## a-Si₀.₇₆Ba₀.₁₂Hf₀.₁₂O₁.₄₆N₀.₂₈
ML-r2SCAN with HSE06's shift results
remark: a learned potential made the glass; this method failed a lab check
predicted Tauc bandgap Eg: 5.24 eV

## junction between sodium antimonate and Sr0.5Ca0.5Zr0.5Hf0.5O3, strained to NaNbO3 (001)
an ML model of a dielectric-dependent hybrid with spin–orbit coupling results
remark: this method failed a lab check
ΔEc (Sr0.5Ca0.5Zr0.5Hf0.5O3 relative to NaSbO3): 3.17 eV

## Ba6HfO8 in Fm-3m, Hf-on-Ba antisite (Hf_Ba)
ML-DD-RSH-CAM results
remark: further charges may be stable
ε(0/−) − Ev: 5.31 eV

## junction between La0.5Y0.5Al0.5Sc0.5O3 and BiGaxSc1−xO3 (x = 0.25), strained to SrTiO3 (001)
an ML model of a dielectric-dependent hybrid with spin–orbit coupling results
remark: this method failed a lab check
ΔEc (BiGa0.25Sc0.75O3 relative to La0.5Y0.5Al0.5Sc0.5O3): -2.07 eV

## platinum(100)/monolayer titanium trisulfide junction
ML-r2SCAN+rVV10 with HSE06 band edges results
remark: this method failed a lab check
barrier height ΦBn: 0.18 eV

## TiHfAlFe in P4mm
ML-r²SCAN results
shear modulus of elasticity: 69 GPa

## AlGaSb2(001)/Ta2Ni interface
ML-r²SCAN results
interface energy E_int: 0.79 J/m^2

## TeBeI4 in I-4
ML-r²SCAN results
bulk modulus: 8.0 GPa

## K4CeSe4 in Imm2
ML-r2SCAN+rVV10 results
shear modulus of elasticity: 9.6 GPa

## Nd2SnO2S3 in Pnma, (100) surface, from the bulk band edges
ML-r²SCAN results
remark: 4f levels left out
ionization potential: 5.64 eV

## copper containing dissolved calcium at 450 kelvin
ML-r²SCAN results
ΔG_seg (bulk → GB): -1.41 eV

## ScAl10Ga2FeNi2 in C2/m
ML-r²SCAN results
bulk modulus: 109 GPa